Estimated by a model fitted to DFT

Compound; Space group; Case; Method; Remark; Result
α-quartz SiO2; P3221; Se at a site normally held by O paired with a vacancy on the O sublattice at nearest-neighbour distance; estimated HSE06; -; stabilization energy of the pair in Se_O(0) + v_O(+2) → Se_O–v_O(+2) 1.12 eV
HfSiO4; I41/amd; extra Cl atom between lattice sites directly beside Fe occupying one Si site; ML-estimated HSE06; -; neutral-state association energy 2.91 eV
monoclinic ZrO2; -; complex of substitutional magnesium on the zirconium sublattice and interstitial beryllium; ML-predicted HSE06; shallow levels aren't counted; (0/-2) level measured from the valence band maximum 4.85 eV
diamond; -; nearest-neighbor pair of O in place of one C atom and N substituting for C; ML-HSE06; -; binding energy (positive if they attract) (between neutral defects) 3.74 eV
β-Ga2O3; -; Cl substituting for O next to the Sc_Ga substitutional defect; ML-estimated HSE06; -; binding energy for E_F pinned at mid-gap -0.13 eV
Si3N4; P63/m; C migration by the interstitial mechanism, β-phase, charge 0; ML-r2SCAN; -; energy barrier for diffusion (excluding formation) 1.12 eV
4H-SiC; P63mc; extra F atom between lattice sites and the Cr interstitial side by side; ML-HSE06; -; fixed-charge binding energy for Cr_i(+2) + F_i(-1) → Cr_i–F_i(+1) 1.62 eV
rhombohedral LaAlO3; -; nearest-neighbour configuration of Fe on the La sublattice and the As_La substitutional defect; ML-HSE06; -; fixed-charge binding energy for As_La(0) + Fe_La(0) → As_La–Fe_La(0) 0.43 eV
polar orthorhombic HfO2; Pca21; substitutional Ta on the Hf site and the Nb-on-Hf substitution side by side; ML-predicted HSE06; -; binding energy when E_F lies at mid-gap 0.04 eV
Hf0.5Zr0.5O2 in hafnia's polar orthorhombic form, with Hf and Zr in alternate (001) planes; -; Br-on-O substitution and Li substituting for Hf on neighbouring sites; estimated HSE06; shallow levels aren't counted; thermodynamic charge transition level (+1/0) from the valence band 1.07 eV
rock-salt MgO; -; Sr_Mg-Mn_i pair; surrogate HSE06; -; binding energy (attraction positive) for Sr_Mg(0) + Mn_i(+2) → Sr_Mg–Mn_i(+2) 0.09 eV
zinc-blende InP; F-43m; Nb_In-Li_i complex; estimated HSE06; shallow levels aren't counted; +3/+2 level below the conduction band minimum 0.94 eV
TiO2; P42/mnm; Zr migration by the interstitial mechanism, rutile, charge +2; ML-r2SCAN; -; kinetic barrier to long-range diffusion 1.66 eV
α-Al2O3; -; +2 state of Bi interstitial; estimated r2SCAN; -; activation energy for migration 2.33 eV
bixbyite In2O3; -; nearest-neighbor pair of substitutional Ti on the In sublattice and Be on the In site; surrogate HSE06; -; binding energy (positive if they attract) (Be_In(+1) + Ti_In(+1) → Be_In–Ti_In(+2)) -0.02 eV
ZnSe; F-43m; fluorine hopping via vacancies, zinc-blende, on Se's site, paired with a vacancy of Se, charge +1; surrogate HSE06; -; diffusion barrier 2.33 eV
hexagonal GaN; -; La_Ga-N_i complex; ML-estimated HSE06; -; charge-conserving binding energy for La_Ga(+1) + N_i(+2) → La_Ga–N_i(+3) 0.42 eV
wurtzite ZnO; P63mc; interstitial Zn atom immediately neighbouring the F interstitial; estimated HSE06; -; fixed-charge binding energy (q = +1) 1.45 eV
tetragonal SrTiO3; I4/mcm; Te_O-Zr_Ti complex; ML-estimated HSE06; -; binding energy of the complex formed via Te_O(+6) + Zr_Ti(0) → Te_O–Zr_Ti(+6) 0.06 eV
zinc-blende ZnTe; -; substitutional titanium on the zinc sublattice beside substitutional hafnium on the zinc sublattice; estimated HSE06; -; binding energy when E_F lies at mid-gap 0.23 eV
cubic Y2O3; -; nickel interstitial complexed with the vanadium interstitial; ML-predicted HSE06; shallow levels aren't counted; ε(-1/-2) − Ev 5.53 eV
Cu2O; Pn-3m; Nb_Cu substitutional defect as a nearest neighbour of Sr occupying one Cu site; surrogate HSE06; -; energy gain upon Nb_Cu(+1) + Sr_Cu(+1) → Nb_Cu–Sr_Cu(+2) -0.13 eV
zinc-blende GaAs; F-43m; nearest-neighbor pair of a V_As vacancy and Y on the Ga site; surrogate HSE06; -; complex binding energy for total charge -2 0.86 eV
GaP; F-43m; mobile interstitial S with charge -2, zinc-blende; ML-HSE06; -; rate-limiting migration barrier 1.19 eV